Estimates for ideal, clean interfaces

When rhombohedral Pt3Te4(0001) covered by cubic LaSn3(111) is calculated with ML-predicted r2SCAN+rVV10, the interfacial work of separation is 0.98 J/m².
We ran ML-predicted r2SCAN+rVV10 on the AlF3(11−20)/Ir(111) interface (remark: this method failed a lab check: a work of adhesion's change between two substrates) and found that its interfacial work of separation is 0.3 J/m².
When orthorhombic MgB4(100) covered by cubic Al(100) is calculated with ML-predicted r2SCAN+rVV10 (remark: this method failed a lab check: work of separation), the interfacial work of separation is 1.31 J/m².
We ran ML-predicted r2SCAN+rVV10 on cubic Ar(111) covered by orthorhombic Ga(111) (remark: this method failed a lab check: work of separation) and found that its interfacial work of separation is 0.19 J/m².
We ran ML-predicted r2SCAN+rVV10 on cubic BeS(100) covered by cubic TaIr3(100) (remark: this method failed a lab check: work of separation) and found that its interfacial work of separation is 2.08 J/m².
When cubic C(100) covered by hexagonal Tc(0001) is calculated with ML-predicted r2SCAN+rVV10 (remark: this method failed a lab check: work of separation), the interfacial work of separation is 5.37 J/m².
We ran ML-predicted r2SCAN+rVV10 on the OsB2(110)/Zn(0001) interface (remark: this method has passed no lab check, and failed one on pairs that react) and found that its interfacial work of separation is 1.98 J/m².
We ran ML-predicted r2SCAN+rVV10 on TaN(10-10) [P-6m2] covered by hexagonal Er(10-11) and found that its interfacial work of separation is 3.5 J/m².
We ran ML-predicted r2SCAN+rVV10 on cubic GaP(110) covered by cubic SrTiO3(100) and found that its interfacial work of separation is 0.8 J/m².
When cubic PbS(100) covered by hexagonal Lu(0001) is calculated with ML-predicted r2SCAN+rVV10 (remark: this method failed a lab check: work of separation), the interfacial work of separation is 2.57 J/m².
When P4/nmm TmOI(001) on Cmce Ba2PdF6(100) is calculated with ML-predicted r2SCAN+rVV10, the interfacial work of separation is 0.17 J/m².
We ran ML-predicted r2SCAN+rVV10 on hexagonal GaN(10-10) covered by orthorhombic CaAg(001) (remark: this method failed a lab check: work of separation) and found that its interfacial work of separation is 2.01 J/m².
When orthorhombic BaPdS2(110) covered by cubic BaF2(110) is calculated with ML-predicted r2SCAN+rVV10, the interfacial work of separation is 0.62 J/m².
When the MoO2(100)/Cd(0001) interface is calculated with ML-predicted r2SCAN+rVV10 (remark: this method has passed no lab check, and failed one on pairs that react), the interfacial work of separation is 0.74 J/m².
We ran ML-predicted r2SCAN+rVV10 on cubic Ir(100) covered by orthorhombic Ni2Si(101) and found that its interfacial work of separation is 5.06 J/m².
We ran ML-predicted r2SCAN+rVV10 on I4/mmm SrGa4(103) on I4/m Ti5Se4(110) and found that its interfacial work of separation is 0.93 J/m².